Machine-learning estimates, not calculations

We ran ML-r²SCAN+rVV10 on P42/mnm MoO2(001) on Fm-3m Al(111) and found that its interface separation energy is 2.08 J m-2.
We ran ML-r²SCAN+rVV10 on Nb3Au(100) covered by MoSi2(101) and found that its interface separation energy is 4.26 J m-2.